Estimated by a model fitted to DFT

At the estimated r2SCAN+rVV10 level, a film of Pd (111) (Fm-3m) on BaSnO3 (110) (Pm-3m) (remark: this method failed a lab check: work of separation) shows a work of separation per unit area of 1.57 J/m2.

At the estimated r2SCAN+rVV10 level, I4/mcm TiSb2(112) on P-6m2 WN(0001) shows a work of separation per unit area of 3.67 J/m2.